Estimates only: a machine-learned model predicted what each named method would give, and no value below is a calculation or measurement. Some random noise has been added.

Applied to an interface between RuO₂ and Si(100) containing interstitial Mo (remark: an idealized interface), ML-estimated DFT-r2SCAN gives the bulk-to-interface segregation energy as -0.8 eV.
At the ML-estimated DFT-HSE06 level, the association energy for neutral pair from neutral constituents (energy cost of separating the pair) for the Cr–Y complex (Cr_Be–Y_Be) in wurtzite beryllium oxide is 0.5 eV.
Our ML-estimated DFT-HSE06 estimate of the complex binding energy (neutral pair from neutral constituents, energy released on pairing) for La on Si's site next to Mg on Si's site in zinc-blende SiGe (F-43m, an ordered alloy) is 0.9 eV.
Note on one Ag atom in an interstitial position trapped by a vacancy whose nearest neighbours include four Be in diamond cubic Si (Fd-3m) (remark: all defects neutral): interstitial-to-cluster binding energy with ML-estimated DFT-HSE06 is 3.2 eV.
This section concerns the ZrW₂ (relaxed from COD 1540828)/Si(111) interface with Ga on a host lattice site (remark: an idealized interface), whose dopant segregation energy in ML-estimated DFT-r2SCAN is -0.61 eV.
What does ML-estimated DFT-HSE06 give for the binding energy (neutral pair from neutral constituents, positive means attraction) of a nearest-neighbor Cu_Si–Co_i pair in silicon-I? about 1.7 eV.
In this work, the relaxed separation work for TiN(001) in contact with tungsten carbide-type TaN(101̄0) across an interface containing H at an areal density of 11.9 nm^-2 (remark: not checked against measurements) at the ML-estimated DFT-r2SCAN level is 0.4 J m-2.
